These calculated values have been blurred a little, so none is exact

baddeleyite-type hafnium(IV) oxide, S_O–Ta_Hf complex by approximate hybrid DFT (HSE06) (remark: a level of S_O–Ta_Hf may be missing) => binding energy of the complex for S_O^{0} + Ta_Hf^{+} ⇌ (S_O-Ta_Hf)^{+} (positive means attraction) 0.47 eV
4H-carborundum, pair made of a vanadium-for-Si substitution and interstitial H by approximate hybrid DFT (HSE06) => binding energy of the complex for vanadium_Si^{-} + H_i^{+} ⇌ (vanadium_Si-H_i)^{0} (positive means attraction) 1.53 eV
bixbyite diindium trioxide, C_O–C_O complex by approximate hybrid DFT (HSE06) (remark: a level of C_O–C_O may be missing) => binding energy of the complex for neutral defects (positive means attraction) 5.43 eV
cubic yttrium sesquioxide (space group Ia-3), Al_Y–Zr_Y complex by approximate hybrid DFT (HSE06) => binding energy of the complex for Al_Y^{-} + Zr_Y^{0} ⇌ (Al_Y-Zr_Y)^{-} (positive means attraction) 0.5 eV